Crystal & Symmetry & System & Theory & Remark & Result \\
\hline
monoclinic Ta₈OPd₂ & C2/m, No. 12 & - & ML-r2SCAN & - & plasma frequency 3.09 eV \\
Sn3Al on amorphous HfO2 & - & - & ML-r2SCAN & a learned potential made the glass & unrelaxed interfacial separation energy per unit area 1.16 J/m² \\
(Ga,Yb)Ox-inserted amorphous SiO₂/HfO₂ (inserted cations: 75% Ga, 25% Yb) & - & - & ML-r2SCAN & a learned potential made the glass; this method failed a lab check; the HfO2 is largely crystalline & Vth shift 0.040 V \\
monoclinic Ra₂As₇Br & P2₁/m, No. 11 & (001) face & ML-r2SCAN & - & E_vac − E_VBM 4.38 eV \\
Y2V2Ni2S5O5 & P3m1 & - & ML-r²SCAN+rVV10 & - & heat of formation -1.99 eV/atom \\
Cu2MgO4 & P2/m & - & ML-r2SCAN & - & elastic shear modulus 40.0 GPa \\
NiV2Cl6 & R-3 & S on Cl's site, in the growth that favours it most & ML-r²SCAN+rVV10 with HSE06 band edges & further charges may be stable & energy of defect formation with the Fermi level at the gap centre 0.79 eV \\
Re(0001)/BaWO₄(101) (scheelite structure) & - & - & ML-r²SCAN+rVV10 & this method failed a lab check & work of separation W_sep 0.61 J/m² \\